Learned estimates of DFT results for known or invented materials (not first-principles results)

Compound  Space group  Case  Functional  Remark  Result
monolayer ZrNCl on PtTe  -  -  ML-r2SCAN+rVV10  -  ideal work of separation (unrelaxed) 0.23 J m-2
melt-quenched amorphous HfO₁.₅₆N₀.₃  -  -  ML-r2SCAN with HSE06's shift  a learned potential made the glass; this method failed a lab check  estimated Tauc gap 4.08 eV
MgRh₂IrB  #68  -  ML-DFT-r2SCAN  -  bulk modulus K 215 GPa
Cd₁₂Zn₄Se₁₅O  #160  -  ML-DFT-HSE06  -  estimated energy band gap 1.35 eV
In₂Ge₂S₃  #160  -  ML-DFT-r2SCAN  -  electronic contribution to the dielectric constant 11.0
Mg₃Cd  #221  (310) face  ML-DFT-r2SCAN  -  E_vac − EF 3.77 eV
RbLaO₂  #166  temp. 300 K  ML-DFT-r2SCAN  -  isotopically pure lattice thermal conductivity 4.3 W m⁻¹ K⁻¹
TlF3  P6/mmm  (10-10) surface, from the bulk band edges  ML-DFT-HSE06  -  ionization potential 11.30 eV